These calculated values have been blurred a little, so none is exact.

The approximate HSE06 value of the binding energy (positive if they attract) (between neutral defects) for N on O's site next to interstitial Cu in monoclinic HfO2 (P21/c) is 4.50 eV.
Approximate HSE06 puts the partition energy (inside Si0.5Ge0.5 less inside Si) for As replacing Ge or Si at the interface between Si0.5Ge0.5 and the Si(110) substrate (sheet concentration of 1.19×10¹⁴ atoms/cm²) (remark: the alloy is an ordered stand-in) at about -0.06 eV.
For the segregation energy from the bulk for substitutional P on Si site 6 (4 Ti and 3 Si neighbours) in plane 1 of the a-Ti0.50Si0.50/Si contact (wide sample 4), the approximate r2SCAN (VASP, relaxed) value is -0.76 eV.
At the approximate r2SCAN level, the binding energy (positive if they attract) (La_Hf(-1) + Sr_Hf(-2) → La_Hf–Sr_Hf(-3)) for La at the Hf position adjacent to Sr at the Hf position in monoclinic HfO2 is about -0.3 eV.
Q: What is the approximate HSE06 binding energy (positive if they attract) (between neutral defects) for C on S's site next to O on S's site in 2H-WS2 (P63/mmc) (remark: C_S–O_S(0) has its parts in two layers)? A: about 0.23 eV.
The segregation energy (from the interior of Si0.75Ge0.25) obtained with approximate r2SCAN for Te in place of Ge or Si at the interface of Si on Si0.75Ge0.25(001) (1.66×10¹⁴ per cm²) (remark: the alloy is an ordered stand-in) is -0.1 eV.
Based on approximate HSE06+SOC, the electron barrier from the first layer into the second for the Hg0.5Cd0.3125Mg0.1875Te–Cd0.5625Mg0.4375S0.125Te0.875 heterointerface (substrate: Cd0.8125Mg0.1875Te(001)) is estimated at about 0.7 eV.
For a system consisting of cubic Co2FeSi(110)/rhombohedral Ba3V2O8(01-12) (remark: this method failed a lab check: work of separation), the approximate r2SCAN+rVV10 work of separation is 0.78 J/m².
